Estimates, from a fitted model

For each compound: ML-estimated Debye temperature [K]; ML-estimated hardness [GPa]; ML-estimated room-temperature thermal conductivity [W/m·K]; ML-estimated compression modulus [GPa]; ML-estimated highest Raman-active frequency [cm-1]
O7Pr2Ti2 500 9.6 1.76 169 770
Tl6NiS4 120 0.59 0.53 25.2 300
Zn6W6C 330 7.1 9.1 218 570
La3Hg 140 0.91 8.5 37.6 110
SnIn4Te7 160 1.43 0.60 23.2 180
CaGe2As2 [I4/mmm] 300 4.11 3.22 58 250
Sr2BiIrO6 320 6.6 1.72 144 670
Sn2CS 220 2.74 11.5 49.9 740